Machine-learning estimates, not calculations

{"compound": "θ-Al2O3", "system": "substitutional carbon on the oxygen sublattice next to a nickel interstitial", "method": "estimated HSE06", "remark": "shallow levels aren't counted", "location of ε(+2/+1) above the valence band edge [eV]": 2.21}
{"compound": "HfO2", "space_group": "Pca21", "system": "substitutional Fe on the Hf site with C occupying one Hf site as its nearest neighbour", "method": "ML-estimated HSE06", "remark": "shallow levels aren't counted", "+3/+2 charge-state transition energy above the VBM [eV]": 0.54}